Neural-network predictions for real and hypothetical materials

[ML-r²SCAN+rVV10] CsPd (Fm-3m), (311) surface: ionization potential (IP) = 2.13 eV
[ML-r²SCAN+rVV10] CaBi₄O₉(510) surface (Cmc2₁): ionization potential (IP) = 5.97 eV
[ML-r²SCAN] TlSr₂O₂(AlO₃) (P2/m), (101) slab: ionization potential (IP) = 4.94 eV
[ML-r²SCAN] Zn₂V₂O₇(110) surface (C2/m): ionization potential (IP) = 7.72 eV
[ML-r²SCAN] K₂CuAsSe₄(100) surface (I4̄): ionization potential (IP) = 5.07 eV
[ML-r²SCAN+rVV10] Zn₅Ga₁₀Ge₅Sb₄P₁₆(0001) surface (R3): ionization potential (IP) = 5.03 eV
[ML-r²SCAN+rVV10] Ba₂Ta₂O₇(110) surface (Fd3̄m): ionization potential (IP) = 4.29 eV
[ML-r²SCAN+rVV10] TaNbO5 (Pnma), (100) surface: ionization potential (IP) = 8.40 eV
[ML-r²SCAN] Ga₂₄HfTi₅O₄₈(211) surface (P2/m): ionization potential (IP) = 7.18 eV
[ML-r²SCAN] K₂Na₃AuO₄(112̄) surface (C2/m): ionization potential (IP) = 3.25 eV
[ML-r²SCAN] Mg3Ti2O7 (Cmcm), (100) surface: ionization potential (IP) = 6.17 eV
[ML-r²SCAN+rVV10] BaBi₂O₆(0001) surface (P3̄1m): ionization potential (IP) = 5.27 eV
[ML-r²SCAN+rVV10] GaAs(101̄0) surface (P6₃mc): ionization potential (IP) = 5.09 eV
[ML-r²SCAN] Sr8In6O17 (C2/m), (010) surface: ionization potential (IP) = 4.22 eV
[ML-r²SCAN+U] Ti4Si3GeO16 (Pc), (010) surface: ionization potential (IP) = 8.20 eV
[ML-r²SCAN+rVV10] GaTe(0001) surface (P3̄m1): ionization potential (IP) = 5.05 eV